Estimates, from a fitted model

compound | ML-estimated thermal conductivity [W m⁻¹ K⁻¹]
In₇GaAs₈ | 8.3
GdBi2 | 11.6
Eu₂Ge₃Pd₈ | 11.4
AlFe₂B | 13.8
Ca₄.₉₁Nd₀.₀₉P₃O₁₂F | 2.04
TaCdS3 [C2/m] | 1.14
NaDyC6O8 | 2.82
Fe₂S₄Y | 2.48
Bi₀.₈Pt₀.₂ | 8.7
PHMoO6 | 3.15
CuSbSCl₂ | 0.95
Sr(HS)2 [P-3m1] | 4.34
K0.5Cs0.5F | 1.23
V₅Ag₃Zn₄O₁₈ | 1.43
LuHf | 20.6
Ho₂.₉₆₄Fe₅Pb₀.₀₃₆O₁₂ | 5.0
Cs₅Nb₂Te₄Br₉ | 0.432
Bi₂Cd₂Lu | 4.82
CeIrBi | 1.60
Ca₂.₉₂Fe₀.₀₈Al₂Si₃O₁₂H₀.₂₈ | 5.9
SmLaO3 | 2.14
CrOI | 5.8
Ca₅HfNb₂O₁₂ | 1.72
Cd₀.₇₆Sr₀.₂₄F₂ | 1.59
Tb0.85Ca4.15Ge4 | 2.93
Mn₃CoGe₃Te₇ | 1.29
Ta₄BaO₁₁ | 2.48
Zn₂In₂Se₅ | 2.01
Cd₀.₉Be₀.₁Se | 2.68
Ba₀.₁Pb₀.₉F₂ [Fm3̄m, no. 225] | 0.91
Zr₀.₃₅Ti₀.₆₅CoSb | 13.6
PTiCo | 11.1